Throughout this document, values are a machine-learned model's estimates of what the named functional would produce, not calculations or measurements. Some random noise has been added.

The surrogate HSE06 neutral binding energy (referenced to the two isolated neutral defects, positive if pairing is favoured) for the nearest-neighbour configuration of the O_i defect and the S-on-O substitution in tetragonal SrTiO3 is 0.8 eV.
For one H atom in an interstitial position located at the Si(001)/NbAl3 boundary (remark: an idealized interface), the dopant segregation energy (best interface site relative to the semiconductor interior, negative if the interface is preferred) expected from surrogate r2SCAN is -0.5 eV.
Density functional theory with surrogate HSE06 puts the neutral-interstitial binding energy for a single Mn interstitial bound to the dopant-decorated vacancy Si2V in germanium at 4.2 eV.
[surrogate HSE06] The pair dissociation energy (energy needed to split the neutral pair into isolated neutral defects) for an interstitial Cr atom as a nearest neighbour of the H-on-C substitution in 3C-SiC is about 4.20 eV.
Method: surrogate HSE06; property: pairing energy (isolated neutral defects minus neutral pair, positive if bound); structure: one Sn atom in place of a host Si atom as a nearest neighbour of a vacancy on the Ge sublattice in SiGe (F-43m); value: 1.1 eV.
For the neutral-state binding energy of the nearest-neighbour configuration of the Li-on-Ge substitution and the Sb-on-Ge substitution in SiGe, surrogate HSE06 yields 1.1 eV.
Entry for the first-neighbour pair formed by the As-on-O substitution and substitutional Bi on the Zn site in ZnO (remark: all defects neutral): surrogate HSE06 defect-defect binding energy = about 1.9 eV.
In the surrogate r2SCAN+rVV10 description of the Cu(111)/NiGe(210) (MnP structure) interface with 0.42 ML of F (remark: this method has passed no lab check, and failed one on pairs that react), the relaxed work of separation is about 1.33 J/m².
